Properties predicted by machine learning for materials that may not exist.

crystal	symmetry	system	theory	result
(110)-oriented cubic In7GaAs8 surface	F-43m	from the bulk band edges	ML-hybrid DFT (HSE06)	ionisation energy 5.21 eV
cubic NdPt	Pm-3m	-	ML-DFT (r2SCAN)	free-carrier plasma frequency 6.58 eV